Machine-learning estimates, not calculations

Compound	Symmetry	Case	Method	Remark	Result
rutile SnO2	P42/mnm	extra, interstitial chlorine atom beside indium in place of one tin atom	estimated HSE06	shallow levels aren't counted	thermodynamic charge transition level (+1/0) from the valence band 0.76 eV
wurtzite AlN	-	Ta occupying one Al site in the first coordination shell of K on the Al sublattice	surrogate HSE06	-	binding energy (positive if they attract) (between neutral defects) 6.68 eV
bixbyite In2O3	Ia-3	Ta_In-V_In pair	ML-HSE06	shallow levels aren't counted	transition level above valence band (+2/-1) 1.45 eV
wurtzite GaN	-	first-neighbour pair formed by substitutional Sn on the Ga site and one C atom in an interstitial position	estimated HSE06	shallow levels aren't counted	thermodynamic +1/0 level above the valence band 2.33 eV
diamond	-	complex of substitutional Zn on the C sublattice and a K_i interstitial	surrogate HSE06	shallow levels aren't counted	0/-1 level below the conduction band minimum 3.22 eV
monoclinic ZrO2	-	complex of substitutional Mn on the Zr site and Y occupying one Zr site at nearest-neighbour separation	ML-predicted HSE06	-	charge-conserving binding energy for Mn_Zr(-2) + Y_Zr(-1) → Mn_Zr–Y_Zr(-3) -0.31 eV
zinc-blende InP	-	nearest-neighbour pair of the Co interstitial and O on the P sublattice	surrogate HSE06	shallow levels aren't counted	transition level below conduction band (+2/+1) 0.65 eV
α-Al2O3	-	Ba in place of one Al atom next to a C atom occupying an Al site	ML-predicted HSE06	shallow levels aren't counted	transition level for -3/-4 relative to the VBM 6.75 eV
h-BN	-	extra, interstitial Co atom beside a C_B substitution	ML-HSE06	shallow levels aren't counted	energy of the +1/0 transition above the valence band top 3.42 eV
HfZrO4	Pc	nitrogen atom occupying an oxygen site next to an oxygen atom at an interstitial site, an ordered alloy	ML-predicted HSE06	-	binding energy (positive if they attract) (N_O(+3) + O_i(0) → N_O–O_i(+3)) 2.44 eV
4H-SiC	-	F on C's site next to F on C's site	ML-HSE06	-	binding energy (positive if they attract) (F_C(+1) + F_C(+3) → F_C–F_C(+4)) 0.11 eV
HfO2	P21/c	B interstitial carrying total charge +1, monoclinic	ML-HSE06	-	migration enthalpy 1.42 eV
β-Ga2O3	C2/m	single N interstitial with the Li_Ga substitutional defect as its nearest neighbour	ML-HSE06	shallow levels aren't counted	-1/-2 level relative to the VBM 3.69 eV
ZnO	P63mc	mobile interstitial In with charge +3, wurtzite	ML-predicted r2SCAN	-	diffusion barrier 1.09 eV
GeO2	P42/mnm	+2 state of S_O bound to a nearest-neighbour O vacancy, rutile	ML-r2SCAN	-	energy barrier for diffusion (excluding formation) 2.58 eV
TiO2	P42/mnm	Mn_i [+3], rutile	surrogate r2SCAN	-	migration barrier 1.08 eV
silicon	-	cobalt interstitial paired with a sodium atom at an interstitial site	ML-predicted HSE06	-	complex binding energy, Co_i(0) + Na_i(+1) + e⁻ → Co_i–Na_i(0) 0.23 eV
α-quartz SiO2	-	nearest-neighbor pair of interstitial Na and substitutional Mg on the Si sublattice	ML-HSE06	shallow levels aren't counted	0/-1 transition level relative to the CBM (downward) 5.68 eV
cubic Sc2O3	-	nearest-neighbour pair of the Mg-on-Sc substitution and Te occupying one O site	estimated HSE06	-	binding energy (positive if they attract) (Mg_Sc(0) + Te_O(+4) → Mg_Sc–Te_O(+4)) 1.82 eV
germanium	-	N_i defect paired with Bi occupying one Ge site at nearest-neighbour distance	ML-predicted HSE06	shallow levels aren't counted	ε(+1/0) − E_V 0.15 eV
hafnon, HfSiO4	-	complex of Al substituting for Hf and a Zn_Hf substitution	ML-HSE06	shallow levels aren't counted	transition level above valence band (-1/-2) 1.61 eV
cubic Y2O3	Ia-3	vacancy on the O site beside C substituting for Y	ML-predicted HSE06	-	binding energy of the pair in charge state -2 2.2 eV
MgO	Fm-3m	Ge(Mg) diffusing via V(Mg), q = 0, rock-salt	estimated r2SCAN	-	diffusion barrier 2.56 eV
zinc-blende GaAs	-	titanium in place of one gallium atom beside tellurium at an arsenic site	ML-HSE06	-	complex binding energy with E_F at the conduction band's bottom 0.15 eV
SnO	P4/nmm	mobile interstitial Pt carrying total charge 0, tetragonal	ML-predicted HSE06	-	diffusion barrier 0.98 eV
rhombohedral LaAlO3	R-3c	Mg replacing a La atom beside Cu at an Al site	ML-HSE06	shallow levels aren't counted	+1/0 thermodynamic level (from VBM) 0.41 eV
A-type La2O3	-	Mo on La's site next to interstitial Mn	estimated HSE06	shallow levels aren't counted	energy of the 0/-1 transition above the valence band top 4.19 eV
InGaZnO4	P2/m	substitutional Ta on the In site next to the Be_Ga substitutional defect, an ordered alloy	ML-HSE06	-	neutral-state association energy 2.91 eV